Surrogate-model predictions

At the ML-r2SCAN+rVV10 level, the B2 TiRe(110)/orthorhombic Ti3B4(001) interface shows a work of separation of 3.98 J/m². At the ML-r2SCAN+rVV10 level, the cadmium(0001)–barium fluoride (110) interface (remark: this method failed a lab check: a work of adhesion's change between two substrates) shows a work of separation of 0.38 J/m². According to ML-r2SCAN+rVV10, the CsCl-type SmRh(110)/β-Mn-type Mo3Al2C(110) interface has a work of separation of 3.34 J/m². According to ML-r2SCAN+rVV10, the cubic PdCu3(100)/tetragonal tin monoxide (001) interface (remark: this method failed a lab check: work of separation) has a work of separation of 1.88 J/m². According to ML-r2SCAN+rVV10, the tetragonal tungsten disilicide (101)/rhombohedral calcium cyanamide (01-12) interface (remark: this method failed a lab check: work of separation) has a work of separation of 0.63 J/m². According to ML-r2SCAN+rVV10, the trigonal tellurium(10-10)/cubic strontium oxide (100) interface has a work of separation of 0.41 J/m². According to ML-r2SCAN+rVV10, the hexagonal hafnium(0001)/orthorhombic strontium zinc oxide (100) interface (remark: this method failed a lab check: work of separation) has a work of separation of 2.61 J/m². According to ML-r2SCAN+rVV10, the trigonal Hf2N2S(0001)/antifluorite lithium oxide (111) interface has a work of separation of 0.43 J/m². At the ML-r2SCAN+rVV10 level, the delafossite PtCoO2(0001)/orthorhombic thorium diselenide (001) interface (remark: this method failed a lab check: work of separation) shows a work of separation of 3.35 J/m². According to ML-r2SCAN+rVV10, the yttrium(0001)–B-terminated magnesium diboride (10−14) interface (remark: this method has passed no lab check, and failed one on pairs that react) has a work of separation of 2.87 J/m². At the ML-r2SCAN+rVV10 level, the cubic aluminum arsenide (110)/orthorhombic lanthanum chromite (001) interface shows a work of separation of 2.16 J/m². At the ML-r2SCAN+rVV10 level, the tetragonal tantalum phosphide (101)/orthorhombic Pt2Ge3(100) interface shows a work of separation of 3.39 J/m². At the ML-r2SCAN+rVV10 level, the PbFCl-type neodymium oxychloride (001)/half-Heusler niobium iron antimonide (110) interface shows a work of separation of 0.64 J/m². At the ML-r2SCAN+rVV10 level, Fm-3m Ni(110) on I4/m Ga2Te5(100) (remark: this method failed a lab check: work of separation) shows a work of separation of 2.22 J/m². According to ML-r2SCAN+rVV10, Imm2 Cu2SnTe3(121) on I4/mcm Ta5Si3(101) has a work of separation of 2.84 J/m². According to ML-r2SCAN+rVV10, C2/m Nb2Se(001) on Cmcm SrSn(010) has a work of separation of 0.85 J/m².